| compound | theory | remark | unrelaxed work of separation [J/m²] |
|---|---|---|---|
| largely disordered Al3Ir on amorphous Al2O3 | ML-r²SCAN | a learned potential made the glass | 2.31 |
| crystalline W3Al/a-SiO2 gate stack | ML-r²SCAN | a learned potential made the glass | 1.66 |
| Ga3Zr/a-ZrO2 gate stack, with 4.5 O/nm² at the interface | ML-r²SCAN | a learned potential made the glass | 3.23 |
| crystalline IrTi/a-Al2O3 gate stack, with 7 O/nm² at the interface | ML-r²SCAN | a learned potential made the glass | 2.92 |